## triclinic AgBi3O10P2 (space group P1, triclinic), Sr(Ag) center
ML-r2SCAN with HSE06 band edges results
remark: further charges may be stable
transition level above valence band (+1/0): 3.00 eV

## BaMgW2O8 (space group C2/m)
ML-HSE06 results
predicted band gap: 6.21 eV

## interface between GdSi2 and ZnS (110)
ML-r2SCAN with HSE06 band edges results
remark: this method failed a lab check; 4f levels left out
electron barrier: 1.27 eV

## junction between SrSnO3 and Ba0.5Sr0.5ZrO3, (001) orientation, at the in-plane lattice constant of Ba0.5Pb0.5SnO3
an ML model of a dielectric-dependent hybrid+SOC results
remark: this method failed a lab check
electron barrier from the first layer into the second: 1.65 eV

## BaCo2Si2 (space group I4/mmm), (001) surface
ML-r2SCAN results
adsorption energy of H by r2SCAN: -0.25 eV

## hexagonal zirconium (Zr) (space group P63/mmc, hexagonal), isolated Zn solute atom
ML-r2SCAN results
heat of solution from its element: -0.14 eV

## trigonal Ga2Mg2O5 (space group P31c, trigonal)
ML-r2SCAN results
static dielectric constant: 9.7

## junction between KTa0.5Nb0.5O3 and SrZrO3, (001) orientation, at the in-plane lattice constant of GdScO3
an ML model of a dielectric-dependent hybrid+SOC results
remark: this method failed a lab check
hole barrier from the first layer into the second: 0.34 eV